The numbers that follow are not calculations or measurements: all are machine-learned estimates of what the specified method would give. Some random noise has been added.

In this work, the pairing energy (neutral pair from neutral constituents, energy released on pairing) for Cl on Ge's site next to F on Ge's site in diamond-cubic Ge (Fd-3m) at the ML-HSE level is about 2.1 eV.
Estimated binding energy (positive if they attract) (between neutral defects) for the complex formed by a substitutional vanadium impurity at the Ge site and a substitutional Nb impurity at the Si site in zinc-blende SiGe (an ordered alloy) (ML-HSE): 1.44 eV.
Estimated interfacial work of separation for B-ended NbB₂(0001) coated with Cu(111), with 9.3 nitrogen atoms per square nanometre at the boundary (remark: this method has passed no lab check, and failed one on pairs that react) (ML-r2SCAN+rVV10): 1.2 J m⁻².
The ML-HSE value of the E<sub>b</sub> for neutral defects (energy cost of separating the pair) for Cl on O's site next to interstitial Ti in bixbyite In2O3 (Ia-3) is -0.97 eV.
When an interface between Co and Si(001) containing a single antimony atom replacing Si (remark: an idealized interface) is treated with ML-r²SCAN, the segregation energy (final minus initial energy as the dopant leaves the semiconductor interior for the best interface site) is -0.8 eV.
Based on ML-r²SCAN, the segregation energy (negative when the best interface site is more stable than a site inside the semiconductor) for an extra sulfur atom between lattice sites at the boundary between Si(001) and a film of AuSn (relaxed from COD 1510301) (remark: an idealized interface) is estimated at -3.93 eV.
Entry for Ta at an interstitial site next to Ru at an interstitial site in diamond-cubic germanium: ML-HSE pair binding energy (> 0 is attractive) for neutral defects = 1.7 eV.
When a vacancy with three Te on neighbouring lattice sites in Si-I after capturing interstitial chromium is treated with ML-HSE, the incremental binding energy (separate cluster and interstitial minus the combined complex, all neutral) is 0.9 eV.
Note that the ML-HSE pairing energy (isolated defects minus complex) for neutral defects for a complex of a vanadium interstitial defect and a fluorine interstitial defect in rutile SnO₂ (P4₂/mnm) is 3.6 eV.
For the nitrogen-manganese pair (N_C–Mn_i) in 4H-carborundum (P63mc, no. 186), we find the ML-HSE pair binding energy (positive = bound) for neutral defects to be 1.3 eV.
The ML-HSE number for the binding energy (energy released when two neutral defects form a neutral pair) of a defect pair in WS₂ monolayer with substitutional arsenic on the S site next to a single nickel adatom is 2.2 eV.
Applied to a vacancy of Si next to Mo on Si's site in Si2N2O (Cmc21), ML-HSE gives the binding energy of the complex (neutral pair from neutral constituents, positive means attraction) as 4.94 eV.
